# Approximate values from a learned model for known or invented materials (not first-principles results)

[ML-DD-r2SCANH with spin-orbit coupling] Ca3In4O9 (P-1): predicted band gap = 4.54 eV
[ML-r2SCAN+rVV10] stack of two Li₂TeO₃ monolayers (remark: this method failed a lab check): work of separation = 0.274 J/m²